crystal  symmetry  theory  strongest infrared line wavenumber [cm⁻¹]
C<sub>12</sub>H<sub>13</sub>NO<sub>4</sub>  P-1, #2  ML-r2SCAN  2218
Ti<sub>3</sub>HfCe<sub>2</sub>F<sub>18</sub>  Immm, #71  ML-r2SCAN+U and HSE06  467
Be<sub>4</sub>O<sub>3</sub>Se  P-43m, #215  ML-r2SCAN+rVV10 and r2SCAN  689
holmium arsenate  P2<sub>1</sub>/c, #14  ML-r2SCAN  823
CaSr<sub>3</sub>Ba<sub>2</sub>S<sub>6</sub>  C2/m, #12  ML-r2SCAN+rVV10 and r2SCAN  177
SrYCuSe3  Pnma  ML-r2SCAN+rVV10 and r2SCAN  154
nickel(II) sulfate  C2/m, #12  ML-r2SCAN  1057
MnB<sub>2</sub>SeS<sub>3</sub>  P1, #1  ML-r2SCAN and HSE06  649
ZnLaAsO  C2/c, #15  ML-r2SCAN  317
CdZnO<sub>2</sub>  Pc, #7  ML-r2SCAN  353
CuLi<sub>2</sub>SbS<sub>4</sub>  I-42m, #121  ML-r2SCAN+rVV10 and r2SCAN  361
Sb<sub>4</sub>Se<sub>5</sub>S  R-3m, #166  ML-r2SCAN+rVV10 and r2SCAN  56
Ca2V2O7  C2/m  ML-r2SCAN  774
barium indium niobate  Fm-3m, #225  ML-r2SCAN  388
PbHf2O5  C2  ML-r2SCAN  340
Ca2CdSb2  Cmc21  ML-r2SCAN+rVV10 and r2SCAN  151